formula & symmetry & theory & phonon-limited resistivity at 300 K [μΩ cm] \\
\hline
OScB & Cmcm & ML-r2SCAN & 25.7 \\
AlGaGeAu & Fm$\bar{3}$m & ML-r2SCAN & 15.6 \\
NbScZr$_6$ & P2$_1$/m & ML-r2SCAN & 118 \\
CuZr$_2$Ge$_2$ & C2/m & ML-r2SCAN & 38.1 \\
IrNi$_2$Cu$_2$Zn$_8$Ti$_6$ & R$\bar{3}$ & ML-PBEsol & 100 \\
Pt$_5$Si & P4/mmm & ML-r2SCAN & 12.1 \\
Fe$_3$Ga$_2$Ge & P6$_3$/mmc & ML-PBEsol & 53 \\
Mn$_3$YC & Pm$\bar{3}$m & ML-r2SCAN & 54 \\
Ag2Sb3At4 & C2/m & ML-PBEsol & 79 \\
Zn$_4$Mn$_5$Pd$_4$Y & I4/mcm & ML-r2SCAN & 61 \\
DyGaGe & P63/mmc & ML-r2SCAN & 37.2 \\
Rh$_2$Mg$_2$YLaSr$_2$ & I$\bar{4}$ & ML-PBEsol & 61 \\
InAu$_2$La & Fm$\bar{3}$m & ML-r2SCAN & 43.5 \\
TbZr3Au2 & Fmm2 & ML-r2SCAN & 83 \\
Ni2Ir & P21/m & ML-PBEsol + SOC & 19.5 \\
Cu$_2$PdTi & Pmmn & ML-r2SCAN & 26.6 \\